# Neural-network predictions (not first-principles results)

Q: What does ML-r²SCAN give for NaSr2GdSn12O16 [No. 7]?
A: The magnetisation is 0.136 T.

Q: What does ML-r²SCAN+U give for CaCoP4O12 [No. 15]?
A: The magnetisation is 0.121 T.

Task: estimate the ML-r²SCAN result for K2TiCu11Te6Se4 [P63mc].
Answer: magnetisation 0.014 T

Task: estimate the ML-r²SCAN result for Fe5Al2Si3 [C2/m].
Answer: magnetisation 0.003 T

Q: What does ML-r²SCAN give for Ni2RuIr [No. 160]?
A: The magnetisation is 0.220 T.

Task: estimate the ML-r²SCAN+U result for MgCdFe2Ti2(AsO4)6 [No. 11].
Answer: magnetisation 0.000 T

Task: estimate the ML-r²SCAN+U result for La2Eu4Cd3Cu3O16 [P-1].
Answer: magnetisation 0.704 T

Task: estimate the ML-r²SCAN result for Na2Cu2USe4 [C2/m].
Answer: magnetisation 0.037 T

Task: estimate the ML-r²SCAN+rVV10 result for GdCrOSe2 [No. 12].
Answer: magnetisation 0.186 T

Q: What does ML-HSE06 give for MnFe2O5 [No. 63]?
A: The magnetisation is 0.003 T.

Task: estimate the ML-r²SCAN result for Lu2Ir2S7 [Fd-3m].
Answer: magnetisation 0.036 T

Q: What does ML-r²SCAN+U give for Fr2MnCl5 [I4mm]?
A: The magnetisation is 0.188 T.

Q: What does ML-r²SCAN give for Hf6CrAs2 [P-62m]?
A: The magnetisation is 0.078 T.

Q: What does ML-r²SCAN give for Zn3Ni2GeSn3O15 [Cc]?
A: The magnetisation is 0.009 T.

Task: estimate the ML-r²SCAN result for Co7Ni8Si8 [No. 216].
Answer: magnetisation 0.039 T

Task: estimate the ML-r²SCAN result for Fe4PdNi [F-43m].
Answer: magnetisation 1.897 T